ML-r²SCAN gives ZnGeSiO$_{5}$ (space group R3, No. 146) a mean lattice thermal conductivity with one isotope of each element at 300 K by the Boltzmann equation in r2SCAN of 6.8 W/(m K).